Machine-learning estimates, not calculations

Compound	Method	Remark	Work of separation [J/m²]
GaBO₃(101̄4) on top of Ca₂Si(100)	ML-estimated r2SCAN+rVV10	-	1.09
NaBr(100) on top of InGaP₂(001) [zincblende (100)]	ML-estimated r2SCAN+rVV10	-	0.49
LaSn₃(110) on top of Al(111)	ML-estimated r2SCAN+rVV10	-	1.25
tetragonal BaTiO₃(100) on top of ZnSnP₂(100)	ML-estimated r2SCAN+rVV10	-	0.63
BaS₃(101) on top of AlAs(111)A	ML-estimated r2SCAN+rVV10	-	0.68
SrPd₅(101̄0) on top of Ti₂O(011̄1)	ML-estimated r2SCAN+rVV10	-	4.09
rhombohedral InSe(0001) on top of CaMg₂N₂(0001)	ML-estimated r2SCAN+rVV10	-	0.41
TaNi₂(001) on top of HfSiS(001)	ML-estimated r2SCAN+rVV10	-	1.86
YGa₂(0001) on top of Ti₃Al(101̄0)	ML-estimated r2SCAN+rVV10	-	3.14
P63/mmc Cr2AlC(0001) on Fm-3m Al(110)	ML-estimated r2SCAN+rVV10	-	4.37
Co₂MnSn(110) on top of tetragonal PbTiO₃(100)	ML-estimated r2SCAN+rVV10	this method failed a lab check: work of separation	1.7
TaRu(110) on top of Ir(100)	ML-estimated r2SCAN+rVV10	-	7.04
MgPd(100) on top of MnPS₃(001)	ML-estimated r2SCAN+rVV10	this method failed a lab check: work of separation	1.1
Ta₂Se₃(101̄) on top of Pt₂Ge(101̄0)	ML-estimated r2SCAN+rVV10	-	1.03
hexagonal NbN(101̄1) on top of YB₆(111)	ML-estimated r2SCAN+rVV10	-	2.78
BP(100) on top of SnF₃(100)	ML-estimated r2SCAN+rVV10	-	1.26